Surrogate-model predictions

crystal, method, remark, interface separation energy [J m⁻²]
orthorhombic PtGe₂(110) on top of tetragonal LaOF(100), ML-predicted r2SCAN+rVV10, this method failed a lab check: work of separation, 1
fcc Ni(111) on top of tetragonal Ta₃B₂(100), ML-predicted r2SCAN+rVV10, -, 4.77
cubic LaSb(100) on top of body-centered tetragonal In(101), ML-predicted r2SCAN+rVV10, -, 0.86
rock-salt InTe(100) on top of tetragonal Fe₂B(101), ML-predicted r2SCAN+rVV10, -, 1.61